Task: estimate the ML-HSE06 + SOC result for the In0.25Ga0.75As0.9375P0.0625/HgMgS (Hg content 6.25%) heterojunction, strained to InP (110) (remark: this method failed a lab check).
Answer: valence band discontinuity ΔE_v (positive if higher in In0.25Ga0.75As0.9375P0.0625) 2.07 eV

Task: estimate the ML-HSE06 + SOC result for the InAlAs (In content 12.5%)/Al0.875Ga0.125As0.875P0.125 heterojunction, strained to GaAs0.6875P0.3125 (001) (remark: this method failed a lab check).
Answer: valence band discontinuity ΔE_v (positive if higher in In0.125Al0.875As) 0.15 eV

Task: estimate the ML-HSE06 + SOC result for the InGaAs (In content 18.75%)/InAlP (In content 62.5%) heterojunction, strained to MgSe (110) (remark: this method failed a lab check).
Answer: valence band discontinuity ΔE_v (positive if higher in In0.1875Ga0.8125As) 0.64 eV

Q: What does ML-HSE06 + SOC give for the In0.1875Ga0.8125As0.5625P0.4375/Hg0.3125Zn0.375Mg0.3125S0.6875Se0.3125 heterojunction, strained to GaAs (001) (remark: this method failed a lab check)?
A: The valence band discontinuity ΔE_v (positive if higher in In0.1875Ga0.8125As0.5625P0.4375) is 0.97 eV.